Surrogate-model predictions

crystal; functional; work of separation [J/m²]
Y2C(0001) [R-3m] grown on NbPd3(101) [I4/mmm]; ML-r2SCAN+rVV10; 3.19
Nb5B6(010) [Cmmm] grown on MoC(10-10) [P-6m2]; ML-r2SCAN+rVV10; 5.46